crystal	space group	functional	result
Sr2RaO2F2	P1	ML-r2SCAN shifted to the HSE06 gap	estimated onset above band gap 0.366 eV
Ba4TeS3	Cmmm	ML-r2SCAN+rVV10	estimated least direct gap 2.05 eV